Surrogate-model predictions (not simulated directly).

c-BN(001)/MgRh interface by ML-r2SCAN meta-GGA -> interface energy 4.11 J/m²
CdTe(001)/Be interface by ML-r2SCAN meta-GGA -> interface energy 1.59 J/m²
AlGaSb2(001)/HfNi2Ga interface by ML-r2SCAN meta-GGA -> interface energy 0.65 J/m²
AlGaAs2(110)/Nb3Os interface by ML-r2SCAN meta-GGA -> interface energy 0.93 J/m²
AlN(10-10)/YPd3 interface by ML-r2SCAN meta-GGA -> interface energy 1.67 J/m²
4H-SiC(000-1)/Mg2Au interface by ML-r2SCAN meta-GGA -> interface energy 1.65 J/m²
SiGe(110)/HfRh3 interface by ML-r2SCAN meta-GGA -> interface energy -0.58 J/m²
Cd2SeTe(110)/Zr2Si interface by ML-r2SCAN meta-GGA -> interface energy 0.40 J/m²
ZnO(000-1)/ScH2 interface by ML-r2SCAN meta-GGA -> interface energy -5.21 J/m²
4H-SiC(0001)/Er3Si5 interface by ML-r2SCAN meta-GGA -> interface energy 1.34 J/m²
GaN(10-10)/ZrVSi interface by ML-r2SCAN meta-GGA -> interface energy 0.87 J/m²
GaN(0001)/TiPdGe interface by ML-r2SCAN meta-GGA -> interface energy 0.20 J/m²